Predictions of a model fitted to DFT for real and hypothetical materials (not simulated directly).

With ML-r²SCAN, we obtain for Co12AgSi3 (P4/mmm) an estimated band-gap energy of 0.00 eV.

Calculations on amorphous La0.6S0.32Ge0.08 with ML-r²SCAN+rVV10 (remark: a learned potential made the glass) yield an E of 47.5 GPa.

With ML-r²SCAN, we obtain for GdSb2N4I (R-3m) a hole effective mass of 0.90 mₑ.

With ML-r²SCAN with HSE06 band edges, we obtain for the HfRh3/AlGaN2(0001) metal-semiconductor junction (remark: this method failed a lab check) a φBn of 2.11 eV.

Calculations on La4GaCu4Pt (P-4m2) with ML-r²SCAN yield a Drude plasma frequency of 3.22 eV.

Calculations on an oxygen self-interstitial in Ni5CdO6 (C2/m) with ML-r²SCAN with HSE06 band edges (remark: further charges may be stable) yield a (0/−) level relative to the valence band maximum of 2.47 eV.

Calculations on W in Al at 800 K with ML-r²SCAN yield a ΔG_seg (bulk → GB) of -0.35 eV.

Calculations on the crystalline Rh3Ru/a-Al2O3 interface with ML-r²SCAN (remark: a learned potential made the glass) yield an unrelaxed work of separation of 1.24 J/m2.

With ML-r²SCAN, we obtain for a neutral Cu vacancy in CaLa3CuAu3GaSi3 (P63/mmc) (Cu-rich) a ΔEf of 1.22 eV.

With ML-r²SCAN+rVV10, we obtain for Mg2OsPb (P4/mmm) a bulk modulus K of 78 GPa.

With ML-PBEsol, we obtain for the TmRu (221) surface (Pm-3m) a workfunction of 3.56 eV.

With ML-r²SCAN with HSE06 band edges, we obtain for the HfIr3/4H-SiC(000-1) metal-semiconductor junction (remark: this method failed a lab check) a φBn of 1.24 eV.